These calculated values have been blurred a little, so none is exact

When an oxygen–zirconium divacancy (VO–VZr) in monoclinic ZrO2 is calculated with approximate hybrid DFT (HSE06) (remark: the host may rearrange around v_O–v_Zr(+1); the host may rearrange around v_Zr(-1); v_Zr can rearrange into a lower defect), the binding energy (positive if they attract) (v_O(+2) + v_Zr(-1) → v_O–v_Zr(+1)) is 2.07 eV.